The (001) surface of Ca8GaCu5Ge5 [P-1] was studied in ML-RPBE, where its adsorption energy of C by RPBE equals 3.04 eV.

β-Al0.75In0.5Ga0.75O3/β-Al1.5In0.5O3 on β-Al0.25Ga1.75O3(−201) was studied in an ML model of a dielectric-dependent hybrid+SOC (remark: this method failed a lab check), where its electron barrier from the first layer into the second equals 0.82 eV.

Within ML-r2SCAN+rVV10, amorphous germanium-arsenic-tellurium-selenium (14 at.% Ge, 45 at.% As, 18 at.% Te and 23 at.% Se) (remark: a learned potential made the glass) is found to have a Young's modulus of 21.2 GPa.

B on Cu's site in SrCuBS4 [I4/mcm] (in the growth that favours it most) was studied in ML-r2SCAN+rVV10 with HSE06 band edges (remark: further charges may be stable), where its formation energy with Fermi level in mid gap equals 1.11 eV.

Within ML-r2SCAN+rVV10, amorphous Hf-doped ZnO (14 cation % Hf) (remark: a learned potential made the glass) is found to have a formation energy of -1.95 eV/atom.

Within ML-PBEsol, VN2 [Pa-3] is found to have a formation energy of -0.56 eV per atom.

Within ML-HSE06, PaAgSiO5 [C2/c] is found to have a predicted band gap of 4.34 eV.

the RhNi3Cu9Fe3(20-3) surface [C2] was studied in ML-r2SCAN, where its work function equals 4.79 eV.